Estimates for ideal, clean interfaces

R-3c LaCuO3(10-14) on C2/m Nb2Se(100)
functional: ML-predicted r²SCAN+rVV10
work of separation: 3.21 J/m²